Calculated results with some random noise added

baddeleyite-type hafnia, substitutional La on the Hf site (La_Hf)
functional: approximate hybrid DFT (HSE06)
remark: the host may rearrange around La_Hf(+1); the host may rearrange around La_Hf(+2)
double donor level (2+/1+) above E_v: 0.22 eV

diamond cubic Si (Fd-3m), Ge on Si's site next to Ge on Si's site
functional: approximate hybrid DFT (HSE06)
binding energy of the complex ((Ge_Si-Ge_Si)^× from Ge_Si^× + Ge_Si^×, energy released on pairing): 0.09 eV